Caption: ZnCrSnP3O12 (R-3) unit cell. ML-estimated lattice constant a: 0.77 nm.
InSb0.08P0.92 | ML-estimated band gap | 1.04 eV